Estimates from a network trained on simulations for known or invented materials (not simulated directly)

When a substitutional arsenic impurity at the tellurium site (As_{Te}) in Gd2BaTe4 in Pnma, #62 is calculated with ML-r²SCAN+rVV10 with HSE06 band edges (remark: further charges may be stable), the (+1/0) CTL above the VBM is 0.11 eV.